| formula | space group | case | theory | remark | formation energy with Fermi level in mid gap [eV] |
|---|---|---|---|---|---|
| Li2 Mg1 S4 Sn1 | I-42m | S vacancy, in the growth that favours it most | ML-r2SCAN with HSE06 band edges | further charges may be stable | 1.5 |